Estimates, from a fitted model

# ML-estimated formation enthalpy [eV/at.]; ML-estimated bulk modulus B [GPa]; ML-estimated thermal conductivity [W/(m K)]; ML-estimated Debye θ [K]; ML-estimated average volume per atom [Å³]
BiS0.62Se0.38I | -0.38 23.6 0.60 133 30.8
Re3Co2Na9O18 | -1.86 68 1.85 378 11.72
Mo6MgO13 | -2.11 190 6.1 536 11.11
ReGe4 | -0.04 134 13.5 381 16.68
La2Co5Br21 | -1.05 15.6 0.71 143 29.9
TbFeS3 | -1.46 82 1.71 308 19.16
LaAl0.3Ni4.7 | -0.29 137 24.0 370 14.50
MgGa2F8 | -3.19 52 5.2 450 11.95
Ce3Si (space group #140) | -0.49 37.3 4.10 184 27.6
ErTlTe2 | -1.12 33.3 0.94 156 33.3
Tl2O5 | -0.44 89 2.46 225 13.66
O2FeGa | -1.75 168 9.6 482 10.97
Ca0.97Ba0.03AsO5.5H4 | -1.68 49.3 1.77 403 10.58
Au2Si | -0.05 132 26.5 189 16.72
K3Tl7O12 | -1.01 86 2.32 223 16.01
Sr4P3 | -1.25 45.8 1.60 272 28.4